Task: estimate the ML-r2SCAN result for K2Zn2ZrS5 [Cmc21].
Answer: estimated band-gap energy 1.20 eV

Task: estimate the ML-HSE06+SOC result for the InAsP (P fraction 0.375)/gallium antimonide heterojunction grown on AlAs0.6875Sb0.3125(110) (remark: this method failed a lab check).
Answer: band offset VBM(InAs0.625P0.375) − VBM(GaSb) -0.89 eV

Q: What does ML-HSE06 give for a substitutional titanium impurity at the niobium site (TiNb) in NbAlO4 [P21, #4] (remark: further charges may be stable)?
A: The acceptor ionization energy (0/−) is 0.93 eV.

Q: What does ML-r2SCAN give for a neutral missing germanium atom (VGe) in Nb4GeC2S [P-6m2, #187] (under germanium-rich conditions)?
A: The defect formation enthalpy ΔHf is 0.92 eV.

Q: What does ML-r2SCAN give for Sc5MgRh6 [Immm]?
A: The estimated band-gap energy is 0.00 eV.

Q: What does ML-r2SCAN with HSE06 band edges give for Zr3Ir on a c-BN(001) substrate (remark: this method failed a lab check)?
A: The electron injection barrier is 3.50 eV.

Task: estimate the ML-r2SCAN result for amorphous Si56Al23La21 oxide (remark: a learned potential made the glass).
Answer: formation energy E_f -3.15 eV/atom

Q: What does ML-HSE06 give for Au on Zn's site in Ca2ZnO3 [Cmc21] (remark: further charges may be stable)?
A: The (+/0) CTL above the VBM is 1.37 eV.

Q: What does ML-HSE06 give for RuCu3F8 [P21, #4]?
A: The estimated band-gap energy is 0.34 eV.

Q: What does ML-r2SCAN give for BiGdO3 [R-3, #148] (absolute temperature 300 K)?
A: The kL (no isotope scattering) is 3.08 W m⁻¹ K⁻¹.

Q: What does ML-r2SCAN give for AlWLi2 [F-43m, #216]?
A: The plasma energy ħω_p (r2SCAN) is 5.03 eV.

Q: What does ML-r2SCAN+rVV10 give for K3OI(110)/trigonal silica(01-11) (remark: this method failed a lab check)?
A: The work of separation W_sep is 0.63 J/m².